{"formula": "LaIn₀.₂₅Sc₀.₇₅O₃/PbZrO₃ interface, coherently strained to (001)-oriented LaScO₃", "xc": "an ML model of a dielectric-dependent hybrid + spin-orbit coupling", "remark": "this method failed a lab check", "VBM of LaIn₀.₂₅Sc₀.₇₅O₃ relative to PbZrO₃ [eV]": -0.86}
{"formula": "Li5TaO5", "sg": "C2/m", "case": "Mo on Ta's site", "xc": "ML-HSE", "remark": "further charges may be stable", "E(+/0) - E_VBM [eV]": 3.10}
{"formula": "IrNi₅Sc₆", "sg": "Cmmm, orthorhombic", "case": "neutral Vac_{Ir} defect, Ir-rich regime", "xc": "ML-r²SCAN", "energy of formation [eV]": 2.60}
{"formula": "LuAl₃B₄O₁₂", "sg": "P-1, triclinic", "xc": "ML-r²SCAN", "average electron effective mass [m₀]": 1.87}
{"formula": "Li₈OS₃(0 0 1) surface", "sg": "I4/mmm, tetragonal", "case": "from the bulk band edges", "xc": "ML-HSE", "ionization potential (IP) [eV]": 5.24}
{"formula": "melt-quenched amorphous SiScTiOxNy (Si:Sc:Ti = 73:14:13, O:N = 86:14)", "xc": "an ML model of a learned potential", "density [g/cm³]": 2.62}
{"formula": "Zr₈Hf₇CoO₃₂(1 0 0) surface", "sg": "I-42m, tetragonal", "xc": "ML-r²SCAN", "ionization potential (IP) [eV]": 6.55}
{"formula": "Tc₂CaBaO₈", "sg": "P-3m1, trigonal", "case": "T = 300 K", "xc": "ML-r²SCAN", "isotopically pure κph [W/(m·K)]": 1.21}
{"formula": "Li₂RbBS₃", "sg": "Pnma, orthorhombic", "xc": "ML-r²SCAN", "low-frequency dielectric constant": 7.8}
{"formula": "ordered In0.25Al0.75N", "sg": "Cm", "case": "substitutional Er on the In site", "xc": "ML-r2SCAN with HSE06 band edges", "remark": "further charges may be stable; 4f levels left out", "E(+/0) - E_VBM [eV]": 0.23}
{"formula": "melt-quenched amorphous Ga₁₉Ge₁₃Se₆₈", "xc": "ML-r²SCAN", "remark": "a learned potential made the glass", "static k value": 10.1}
{"formula": "LaLi₃N₂(10-13) surface", "sg": "P-3m1, trigonal", "xc": "ML-r²SCAN", "ionization potential (IP) [eV]": 2.67}
{"formula": "film of LaZn₄ on Si (001)", "xc": "ML-r2SCAN with HSE06 band edges", "remark": "this method failed a lab check", "Schottky barrier to the conduction band [eV]": 0.28}
{"formula": "BeTi₆Sb₂", "sg": "P-62m, hexagonal", "xc": "ML-r²SCAN", "bulk modulus [GPa]": 122}
{"formula": "CrBaO₄", "sg": "I4₁/a, tetragonal", "xc": "ML-r²SCAN", "isotropic average of the lattice thermal conductivity tensor at 300 K without isotopic disorder (phonon Boltzmann equation, r2SCAN meta-GGA) [W/(m·K)]": 1.68}
{"formula": "film of YZn on SiGe (110)", "xc": "ML-r2SCAN with HSE06 band edges", "remark": "this method failed a lab check", "Schottky barrier to the conduction band [eV]": 0.56}
{"formula": "IrCu₂O₅", "sg": "Cmmm, orthorhombic", "xc": "ML-r²SCAN", "bulk modulus [GPa]": 174}
{"formula": "TlLaF4", "sg": "P4/mmm", "xc": "ML-r2SCAN and HSE06", "low-frequency dielectric constant": 13.4}
{"formula": "CuEuI", "sg": "P-3m1, trigonal", "xc": "ML-HSE", "estimated Eg [eV]": 0.14}
{"formula": "Y3InSe6", "sg": "P-1", "xc": "ML-r2SCAN+rVV10", "effective mass of holes [m₀]": 0.84}
{"formula": "melt-quenched amorphous Si₀.₅₅Ti₀.₄₅O₂", "xc": "ML-r²SCAN", "remark": "a learned potential made the glass", "per-atom formation energy [eV atom⁻¹]": -2.94}
{"formula": "Al₁₁W₄", "sg": "P-1, triclinic", "case": "neutral Vac_{W} defect, W-rich regime", "xc": "ML-r²SCAN", "energy of formation [eV]": 1.94}
{"formula": "Fe₂NiO₄", "sg": "Pmma, orthorhombic", "case": "neutral Vac_{O} defect, O-rich regime", "xc": "ML-r2SCAN+U", "energy of formation [eV]": 3.97}
{"formula": "Nb₂O₅", "sg": "C2/m, monoclinic", "case": "Ti_{Nb} defect, growth conditions most conducive to defect formation", "xc": "ML-r2SCAN with HSE06 band edges", "remark": "further charges may be stable", "formation energy with the Fermi level at midgap [eV]": 0.39}